So the ML-estimated volume per atom of Zr4HgH6N8 (I4_1/a) is 11.8 Å³.